Estimates, from a fitted model

Moreover, Al$_{0.8}$Co$_{5.372}$Fe$_{0.948}$W$_{0.88}$ has an ML-estimated elastic constant c44 of 120 GPa.
RT ML-estimated elastic constant C44 of Fe$_{2}$HoB$_{2}$C: 63 gigapascals